Machine-learning estimates, not calculations

compound & space group & case & functional & remark & result \\
\hline
C & Fd-3m & interstitial H next to interstitial Na & surrogate hybrid DFT (HSE06) & shallow levels aren't counted & transition level below conduction band (+1/0) 3.03 eV \\
monoclinic Ga₂O₃ & - & gallium self-interstitial next to the lithium interstitial & surrogate hybrid DFT (HSE06) & shallow levels aren't counted & transition level below conduction band (+2/0) 0.05 eV \\